Estimates, from a fitted model

# ML-estimated fundamental band gap [electron-volts]; ML-estimated thermal conductivity [W/(cm K)]; ML-estimated Debye temperature [K]; ML-estimated elastic modulus E [GPa]; ML-estimated ion-clamped dielectric constant
CsZr0.96W1.04O6, 3.7 0.0195 329 119 3.77
RbTbSrTe3, 2.3 0.0112 167 39.5 5.7
MnV2O5.9Se0.1, 1.4 0.0317 426 99 5.5
RbInI3, 2.1 0.00377 106 15.4 4.27
TeO, 2.2 0.0432 221 58 7.5
Ge0.8Sn0.2S, 1.4 0.0096 253 47.1 11.4
P4Se3Br2, 2.3 0.0183 166 23.0 5.9
Cs5TiGa2F15, 5.4 0.0107 214 33.8 2.12
PSrO3, 6.7 0.0220 402 84 2.73
MgIn2Te4, 1.6 0.0136 167 33.8 7.6
BaYCuS3, 2.4 0.0141 286 80 5.7
Lu2S0.3O2.7, 4.9 0.057 384 196 4.01
Tm2ZrSe5, 0.9 0.0118 243 93 9.4
Zr0.2Ce0.8O2, 3.1 0.058 460 217 5.5
RbGaSi3Te2O12, 4.6 0.0162 351 70 2.94
GdCuPbSe3, 1.3 0.0076 189 60 9.6
KMo2F7, 4.1 0.0215 281 44.5 2.13
TiCdAg2Se4, 1.4 0.00494 160 32.5 7.5
In0.9Ga0.1Se, 1.3 0.0350 178 39.5 7.6
ZnSi0.04Sn0.96Sb2, 0.37 0.0313 241 63 15.9
Eu9Zn3In3P11, 0.73 0.0185 272 85 11.4
Mg2.8Zn0.2As2, 1.9 0.0248 328 70 8.1
Cu2Pb0.5Pd0.5O2, 1.4 0.0146 219 56 8.3
Sn0.98Co0.02O2, 3.7 0.68 547 259 3.99
Ba0.1V2Zn0.9O6, 2.1 0.0261 386 86 4.75
Ga0.61In1.39Se3, 2.0 0.0101 200 44.6 6.6
KErHgTe3, 1.6 0.0061 138 32.7 7.5
Ga0.95Al0.05Ag1.75Sb5.75Se11, 1.0 0.0055 170 34.6 12.8
Fe2EuCl8, 2.4 0.0124 181 22.9 3.58
NaInS0.09Se1.91, 2.6 0.0108 225 55 6.4
KHoTe2, 2.4 0.0194 187 46.3 6.0
K2Mg3Se4, 3.6 0.0160 233 36.7 4.03